According to ML-r2SCAN shifted to the HSE06 gap, LaY2Pt3Sb3 (P3m1) has a refractive index at 589 nm (along c) of 4.5.
According to ML-r2SCAN+U shifted to the HSE06 gap, Mg2CrSnO6 (P4/mmm) has a refractive index at 589 nm (along c) of 2.2.
At the ML-r2SCAN shifted to the HSE06 gap level, Y3CuSiSe7 (P6_3) shows a refractive index at 589 nm (along c) of 2.9.
At the ML-r2SCAN+rVV10 shifted to the HSE06 gap level, SrAgTeBr (R-3m) shows a refractive index at 589 nm (along c) of 2.5.
According to ML-r2SCAN+rVV10 shifted to the HSE06 gap, Na2MgCdAs2 (P-4m2) has a refractive index at 589 nm (along c) of 3.3.
At the ML-r2SCAN shifted to the HSE06 gap level, Sr2TaNiS5 (P2_1) shows a refractive index at 589 nm (along c) of 2.9.
According to ML-r2SCAN+rVV10 shifted to the HSE06 gap, CoBiO2F (P2_1) has a refractive index at 589 nm (along c) of 2.2.
At the ML-r2SCAN+rVV10 shifted to the HSE06 gap level, Cs2LiAlP2 (Ibam) shows a refractive index at 589 nm (along c) of 2.8.
According to ML-r2SCAN shifted to the HSE06 gap, Na2TaNbSe4 (P-6m2) has a refractive index at 589 nm (along c) of 3.1.
According to ML-r2SCAN+U shifted to the HSE06 gap, Mn2CoCr3O8 (R-3m) has a refractive index at 589 nm (along c) of 2.2.
According to ML-r2SCAN+rVV10 shifted to the HSE06 gap, MgBeS2 (Pca2_1) has a refractive index at 589 nm (along c) of 2.2.
According to ML-r2SCAN+rVV10 shifted to the HSE06 gap, Ta3SeF6Cl (P3m1) has a refractive index at 589 nm (along c) of 2.3.
According to ML-r2SCAN+rVV10 shifted to the HSE06 gap, K3CuTe2 (R-3c) has a refractive index at 589 nm (along c) of 2.4.
According to ML-r2SCAN+rVV10 shifted to the HSE06 gap, RbLiH2Br4 (I222) has a refractive index at 589 nm (along c) of 1.7.
At the ML-r2SCAN shifted to the HSE06 gap level, Ti10Sn9Pb6O50 (Cmm2) shows a refractive index at 589 nm (along c) of 2.3.
According to ML-r2SCAN+rVV10 shifted to the HSE06 gap, Li3TeSe3Br (R3m) has a refractive index at 589 nm (along c) of 2.3.
At the ML-r2SCAN shifted to the HSE06 gap level, Ac(SeO4)F (C2/m) shows a refractive index at 589 nm (along c) of 1.6.
According to ML-r2SCAN shifted to the HSE06 gap, Li2F3 (Imma) has a refractive index at 589 nm (along c) of 1.7.
At the ML-r2SCAN shifted to the HSE06 gap level, CdAg2Br6 (Pc) shows a refractive index at 589 nm (along c) of 2.1.
According to ML-r2SCAN shifted to the HSE06 gap, Al6TeO12 (R-3) has a refractive index at 589 nm (along c) of 1.8.
At the ML-r2SCAN shifted to the HSE06 gap level, PbTi2SnO6 (P4/mmm) shows a refractive index at 589 nm (along c) of 2.7.
At the ML-r2SCAN shifted to the HSE06 gap level, K6MoN4 (P4_2/nmc) shows a refractive index at 589 nm (along c) of 2.2.
According to ML-r2SCAN shifted to the HSE06 gap, Sr7H12Cl2 (P-6) has a refractive index at 589 nm (along c) of 1.9.
At the ML-r2SCAN+rVV10 shifted to the HSE06 gap level, PbOF2 (Pca2_1) shows a refractive index at 589 nm (along c) of 2.1.